Surrogate-model predictions

1. SrMg(100)/V3B4(110) junction: ML-predicted r²SCAN+rVV10 work per unit area to separate the interface into two free surfaces 2.46 J/m^2